amorphous Ti0.8Al0.2O1.9/4H-SiC insulator-semiconductor interface by ML-r2SCAN with hybrid band edges (remark: a learned potential made the glass; this method failed a lab check) => electron barrier -0.31 eV
amorphous SiSrYOx (Si:Sr:Y = 77:18:5) by ML-HSE06 (remark: a learned potential made the glass) => predicted gap with tail states 5.55 eV
ScIn3 on top of Si(110) by ML-r2SCAN with HSE06 band edges (remark: this method failed a lab check) => electron barrier 0.41 eV
monoclinic Ga2O3(100)/cubic BP(110) heterojunction by ML-r2SCAN+rVV10 with HSE06 band edges => valence offset (film less substrate) -2.86 eV
boron phosphide (space group No. 216), H at an interstitial site (H_i) by ML-r2SCAN with HSE06 band edges (remark: further charges may be stable) => transition level above valence band (+1/0) 1.15 eV
Pd2VTe4 (space group No. 12) by ML-r²SCAN => bulk modulus 68 GPa
LaGe2 (space group P-3m1), (0001) surface by ML-r²SCAN => surface energy 0.60 J/m2
amorphous Ta–Ge–Si–S (52 at.% Ta, 14 at.% Ge, 9 at.% Si and 25 at.% S) by ML-r2SCAN+rVV10 (remark: a learned potential made the glass) => formation energy -0.47 eV/atom
amorphous Si54Ti37Al9 oxide by ML-r²SCAN (remark: a learned potential made the glass) => formation energy -2.96 eV/atom
Zr2NiB3 (space group No. 166) by ML-r²SCAN => bulk modulus 203 GPa
junction between In0.5Al0.5As0.8125Sb0.1875 and InAlAs (In content 68.75%), strained to InP (001) by ML-HSE06 + SOC (remark: this method failed a lab check) => hole barrier from the first layer into the second 0.13 eV
ordered W0.5Mo0.5O3 (space group No. 7) by ML-r²SCAN => mean lattice thermal conductivity with one isotope of each element at 300 K by the Boltzmann equation in r2SCAN 5.0 W/(m K)